Estimates, from a fitted model

Table. ML-estimated thermal expansion coefficient [10⁻⁶ K⁻¹].
RbCrMo2O8: 17.5
RbBiMo2O8: 18.6
PtSm2S3O2: 11.8
NbSiSc3Sb2C3: 9.8
Sr0.9Ca0.1F2: 20.2
cubic Ba0.8Ca0.2 [Im-3m]: 20.8
tetragonal MgAg0.874Cu0.076Sb [I-4c2]: 20.7
Ni2TeH2O6: 14.1
Ba0.92Sr0.08Al2B2O7: 4.6
BiRb3Te3: 30.5
Ga5Ba6N: 19.2
Lu2.8Ga0.94Si0.06: 11.4
Ca0.2Sr0.8Cr2O4: 9.5
cubic BiZr2RbO6 [Pm-3m]: 6.4
NZn2Si2Pt4: 10.9
Rh0.2V0.8: 8.3